Surrogate-model predictions

surrogate r2SCAN+rVV10 gives a P6₃mc MgTe(112̄0)/Pnma MoO₃(100) stack a work of separation of 0.58 J/m².
surrogate r2SCAN+rVV10 predicts that a Cu₃Au(111)/Li₃PO₄(010) stack (remark: this method failed a lab check: a work of adhesion's change between two substrates) has a work of separation of 0.55 J/m².
surrogate r2SCAN+rVV10 gives a Cmcm VB(001)/Fddd TiSi₂(001) stack a work of separation of 4.77 J/m².
surrogate r2SCAN+rVV10 gives C2/m Ni3Sn4(001) on Cmcm ScGe(001) a work of separation of 1.91 J/m².
surrogate r2SCAN+rVV10 gives Mo(110) on Y-ended YB2(11−21) (aluminium diboride structure) (remark: this method has passed no lab check, and failed one on pairs that react) a work of separation of 2.4 J/m².
surrogate r2SCAN+rVV10 predicts that an I4/mmm Sr₄P₂O(001)/Fm3̄m MgO(100) stack has a work of separation of 0.5 J/m².
surrogate r2SCAN+rVV10 gives a Pm3̄m Cu₃Au(100)/Fm3̄m LiBr(110) stack (remark: this method failed a lab check: work of separation) a work of separation of 0.65 J/m².
surrogate r2SCAN+rVV10 predicts that a Fd3̄m YRh₂(110)/P2/c InNbO₄(110) stack (remark: this method failed a lab check: work of separation) has a work of separation of 3.04 J/m².